Values estimated by a neural network for known or invented materials

Al₃PdNb₂ in R3̄m, rhombohedral by ML-r²SCAN → transverse sound velocity 4.10 km/s
Ni₂Mg₂Ge₃ in C2/m, monoclinic by ML-r²SCAN → transverse sound velocity 2.68 km/s
Sc2V7SiGe4 in P41212 by ML-r²SCAN → transverse sound velocity 3.79 km/s
Na₄Ge₂S₅ in P1̄, triclinic by ML-r2SCAN+rVV10 → transverse sound velocity 2.65 km/s